Rough figures, taken from calculations and perturbed at random

Within approximate HSE06, Cl at a site normally held by O and Ca at a site normally held by Zr side by side in monoclinic ZrO2 is found to have a complex binding energy, Ca_Zr(-2) + Cl_O(+1) → Ca_Zr–Cl_O(-1) of 0.49 eV.
Ti on the Al site beside a Hf_Al substitution in wurtzite AlN (P63mc) was studied in approximate HSE06, where its binding energy (positive if they attract) (Hf_Al(+1) + Ti_Al(+1) → Hf_Al–Ti_Al(+2)) equals -0.64 eV.
The Al_Ti-H_i complex in rutile TiO2 (P42/mnm) was studied in approximate HSE06 (remark: sensitive to the host's soft mode), where its complex binding energy, Al_Ti(0) + H_i(+1) → Al_Ti–H_i(+1) equals 0.04 eV.
Al occupying one Zr site and the H interstitial on neighbouring sites in Hf0.5Zr0.5O2 in hafnia's polar orthorhombic form, with Hf and Zr in alternate (001) planes was studied in approximate HSE06, where its binding energy (positive if they attract) (Al_Zr(-1) + H_i(-1) → Al_Zr–H_i(-2)) equals 0.13 eV.
Within approximate HSE06, the C_O-Si_In complex in bixbyite In2O3 (remark: C_O–Si_In(+3) has rearranged away from the named sites; at or just beyond a band edge in HSE06) is found to have a transition level above valence band (+3/0) of 2.67 eV.
Within approximate r2SCAN, gallium migration by the vacancy mechanism in Si (Fd-3m) (diamond-cubic, on Si's site, paired with a vacancy of Si, charge -1, unpaired electrons: 2) is found to have an activation energy for migration (in all three dimensions) of 1.22 eV.
The S_O-Ti_Hf pair in monoclinic HfO2 was studied in approximate HSE06, where its complex binding energy for total charge -2 equals 0.62 eV.
Within approximate HSE06, the Be_Ga-Ti_Ga pair in β-Ga2O3 is found to have a ε(0/-1) referenced to the valence band edge of 4.31 eV.
Within approximate HSE06, a complex of B on the Be site and B at a Be site in wurtzite BeO is found to have a transition level for +2/0 relative to the VBM of 6.53 eV.
A N atom occupying an O site in hexagonal La2O3 (P-3m1) was studied in approximate HSE06 (remark: the host may rearrange around N_O(+2)), where its +2/0 level relative to the VBM equals 1.61 eV.
Substitutional Si on the Al site immediately neighbouring La on the Al sublattice in corundum (Al2O3) was studied in approximate HSE06 (remark: some electrons of La_Al–Si_Al(-3) may be the host's own), where its -1/-3 level, VBM-referenced equals 7.9 eV.
Within approximate HSE06, Si on Al's site next to interstitial H in rhombohedral LaAlO3 (remark: Si_Al–H_i(+2) is lower with its parts further apart) is found to have a binding energy evaluated at mid-gap of -0.2 eV.
Within approximate HSE06, Ge substituting for Si paired with a vacancy on the Si site in α-quartz SiO2 (remark: a lower state of Ge_Si–v_Si(+1) may be missing; Ge_Si–v_Si can rearrange into a lower defect) is found to have a binding energy for Ge_Si(0) + v_Si(0) + h⁺ → Ge_Si–v_Si(+1) of 2.1 eV.
A nearest-neighbor pair of a H_i interstitial and substitutional sodium on the zinc sublattice in wurtzite ZnO (P63mc) was studied in approximate HSE06 (remark: a level of Na_Zn may be missing), where its binding energy, neutral complex from neutral partners equals 4.56 eV.
Within approximate r2SCAN, Ti-site Ru with an adjacent Ti vacancy in TiN (rock-salt) (remark: The lowest form has the vacancy as far from the guest as the definition allows, so they may repel, and be kept together only by the definition) is found to have a migration barrier (in all three dimensions) of 3.36 eV.
A nearest-neighbor pair of a N atom occupying a C site and Ge on the C site in cubic diamond (C) was studied in approximate HSE06, where its binding energy at E_F = mid-gap equals 1.28 eV.
Within approximate HSE06, the nearest-neighbour pair of Be occupying one Si site and the Ga_Si substitutional defect in 4H-SiC is found to have an association energy for Be_Si(-2) + Ga_Si(-1) → Be_Si–Ga_Si(-3) of -1.16 eV.
Mn_i in the +2 charge state in rhombohedral LiTaO3 (unpaired electrons: 5) was studied in approximate r2SCAN, where its kinetic barrier to long-range diffusion (in all three dimensions) equals 2.64 eV.
Scandium replacing a gallium atom beside fluorine replacing a nitrogen atom in wurtzite GaN (P63mc) was studied in approximate HSE06, where its binding energy at E_F = the conduction band's bottom equals 0.43 eV.
Within approximate HSE06, C on B's site next to a vacancy of N in BN (F-43m) (remark: C_B–v_N can rearrange into a lower defect; at or just beyond a band edge in HSE06) is found to have a transition level above valence band (+3/+2) of -0.5 eV.
F interstitial [+1] in MgO (Fm-3m) (rock-salt) was studied in approximate r2SCAN (remark: At the highest saddle the closed shell isn't the lowest electronic state), where its activation energy for migration (in all three dimensions) equals 2.92 eV.
Within approximate HSE06, interstitial oxygen beside hafnium at an indium site in crystalline InGaZnO4, with Ga and Zn ordered in rows is found to have a binding energy for E_F pinned at the conduction band's bottom of 0.57 eV.
The nearest-neighbour pair of the W monovacancy and substitutional Nb on the W site in bulk 2H-WSe2 was studied in approximate HSE06, where its -2/-3 charge-state transition energy above the VBM equals 1.65 eV.
Within approximate HSE06, interstitial Ga atoms with charge +3 in SrTiO3 (tetragonal) is found to have an energy barrier for diffusion (excluding formation) (in all three dimensions) of 0.9 eV.
Within approximate HSE06, Cl in place of one S atom next to substitutional Re on the W sublattice in 2H-WS2 (P63/mmc) (remark: at or just beyond a band edge in HSE06) is found to have an energy of the +2/+1 transition above the valence band top of 0 eV.
Within approximate HSE06, Sb interstitial in charge state +3 in zinc-blende ZnSe is found to have a migration barrier (in all three dimensions) of 0.76 eV.
Within approximate r2SCAN, Cl(i) with charge -1 in ZnTe (F-43m) (zinc-blende) is found to have a migration barrier (in all three dimensions) of 1.62 eV.
Within approximate r2SCAN, the 0 state of C_O with a neighbouring V_O in SnO2 (rutile, unpaired electrons: 2) (remark: At the lowest form or the saddle a carrier is only weakly bound, and spreads over much of the supercell) is found to have an energy barrier for diffusion (excluding formation) (along [0 0 1]) of 2.23 eV.
Within approximate HSE06, a nearest-neighbor pair of a H atom at an interstitial site and Ti replacing a Si atom in β-Si3N4 (remark: some electrons of Ti_Si–H_i(-3) may be the host's own) is found to have a -2/-3 ionization level above the VBM of 5.28 eV.
Within approximate HSE06, C on As's site next to a vacancy of As in zinc-blende GaAs (F-43m) (remark: v_As can rearrange into a lower defect) is found to have a binding energy (positive if they attract) (C_As(-1) + v_As(+3) → C_As–v_As(+2)) of 1.23 eV.
Substitutional Cl on the F sublattice diffusing with a F vacancy in the +1 charge state in fluorite CaF2 was studied in approximate r2SCAN, where its migration energy (in all three dimensions) equals 0.25 eV.
Within approximate r2SCAN, Co interstitial, q = +2 in zinc-blende ZnS (unpaired electrons: 3) is found to have an activation energy for migration (in all three dimensions) of 0.63 eV.